Approximate values: calculated results with some random noise added.

Modelling a Hf0.6Si0.4O2/single-layer WSe2 gate stack (remark: a learned potential made the glass; this method failed its lab check) with approximate r²SCAN with hybrid band edges, one finds that the hole barrier is 3.95 eV.
Method: approximate r²SCAN; property: segregation energy (from the interior of In0.5Ga0.5As); structure: tellurium substituted for arsenic or phosphorus at the interface between In0.5Ga0.5As and the InP(001) substrate (1.43×10¹⁴ per cm²); value: about 0.1 eV.
Applied to the Ge–S complex (Ge_Al–S_N) in wurtzite aluminium nitride, approximate HSE gives the transition level above valence band (-1/-2) as about 5.80 eV.
In the approximate HSE description of the Nb–H complex (Nb_Zr–H_i) in monoclinic zirconium(IV) oxide (P2_1/c, monoclinic), the binding energy (positive if they attract) (between neutral defects) is about 1.5 eV.
